crystal; space group; functional; gravimetric heat capacity at constant volume (298 K) [kJ/(kg K)]
GaScZn3O6; R3m, #160; ML-DFT (r2SCAN); 0.523